Surrogate-model predictions

| Crystal | Symmetry | Case | Functional | Result |
|---|---|---|---|---|
| Al$_{2}$O$_{3}$ (aluminum oxide) | R$\bar{3}$c | Y$_\text{i}$ migration, corundum, +3 charge state | estimated DFT (r2SCAN) | migration barrier 3.82 eV |
| ZnTe (zinc telluride) | F$\bar{4}$3m | migration of the Ta$_\text{Zn}$–V$_\text{Zn}$ pair, zinc-blende, +1 charge state | surrogate hybrid DFT (HSE06) | migration barrier 1.62 eV |
| monoclinic ZrO2 | P21/c | Na on Zr's site next to W on Zr's site | ML-hybrid DFT (HSE06) | pair binding energy (Na$_\text{Zr}$′′′ + W$_\text{Zr}^{••}$ -> (Na$_\text{Zr}$-W$_\text{Zr}$)′, > 0 is attractive) 1.61 eV |
| 4H-SiC | - | (Al$_\text{Si}$–W$_\text{Si}$) defect complex | surrogate hybrid DFT (HSE06) | pair binding energy (neutral defects, > 0 is attractive) 2.34 eV |